La4Mn3RuAl4 in P-4m2, (001) surface | ML-r²SCAN+rVV10 | E_surf: 0.79 J m-2
VTc4Mo4(100) surface in C2/m, No. 12 | ML-DFT (r2SCAN) | E_surf: 3.06 J m-2
Sn3Bi2Te21Mo9(110) surface in C222_1, No. 20 | ML-r²SCAN+rVV10 | E_surf: 0.50 J m-2
AgScO(11-1) surface in C2/m, No. 12 | ML-DFT (r2SCAN) | E_surf: 0.91 J m-2
FeCo6B3 in P63mc, (0001) surface | ML-DFT (PBEsol) | E_surf: 2.97 J m-2
ZrHf2O6(311) surface in Pbcn, No. 60 | ML-DFT (r2SCAN) | E_surf: 1.45 J m-2
Rb2In2Sb3(100) surface in P2_1/c, No. 14 | ML-DFT (r2SCAN) | E_surf: 0.21 J m-2
BiInTe(001) surface in Pnma, No. 62 | ML-r²SCAN+rVV10 | E_surf: 0.40 J m-2
Ti15Sn3Pb2O40(010) surface in P-1, No. 2 | ML-DFT (r2SCAN) | E_surf: 0.97 J m-2
HfTiSi4 in Pm-3m, (111) surface | ML-DFT (r2SCAN) | E_surf: 1.25 J m-2
Tb24RuAl7S48 in P1, (010) surface | ML-r²SCAN+rVV10 | E_surf: 0.87 J m-2
Ti6WO10 in C2/m, (20-1) surface | ML-r²SCAN+U | E_surf: 1.03 J m-2